Task: estimate the ML-DFT (r2SCAN) result for Li2 O4 Pd3 (Immm) (temp. 300 K).
Answer: frequency below which heat is carried (50%) 80 cm-1

Task: estimate the ML-DFT (r2SCAN) result for Ca1 Dy1 O12 Rb1 Se3 (P2₁/m) (temp. 300 K).
Answer: frequency below which heat is carried (50%) 38 cm-1

Q: What does ML-r²SCAN+rVV10 give for Bi2 Cs2 Rb2 Zn1 (R-3m) (temp. 300 K)?
A: The frequency below which heat is carried (50%) is 18 cm-1.

Q: What does ML-DFT (r2SCAN) give for As1 Cu1 Rb2 (Cmcm) (temp. 300 K)?
A: The frequency below which heat is carried (50%) is 32 cm-1.